CdGe₆Te₇ in R3 by ML-r2SCAN+rVV10 => estimated band gap Eg 0.63 eV
silicon carbide in F-43m, P atom occupying a Si lattice site (PSi) by an ML model of the study of a defect (r2SCAN, against HSE06's band edges) (remark: further charges may be stable) => defect formation energy at mid-gap under the most favorable growth conditions -0.40 eV
ZnV₂O₆(10-1) (C2/m)/Nb₂O₅(100) (C2/c) junction by ML-r2SCAN+rVV10 with HSE06 band edges => valence band offset ΔEv (positive if lower in the substrate) 0.14 eV
UPbCs₂S₄ in P2/m, (100) slab, from the bulk band edges by ML-HSE => valence band maximum below the vacuum level 3.24 eV
crystalline SiTiN2 on amorphous Al2O3 with 4.5 O/nm² between them by ML-r²SCAN (remark: a learned potential made the glass) => unrelaxed W_sep 4.16 J/m^2
amorphous FeCoB alloy (atomic ratio Fe:Co:B = 74:7:19) by ML-r²SCAN (remark: a learned potential made the glass) => density 7.46 g/cm^3
UTlCsO₄ in P-1 by ML-r²SCAN => mh* 2.43 m_0
MnIr in C2 by ML-r²SCAN => estimated band gap Eg 0.00 eV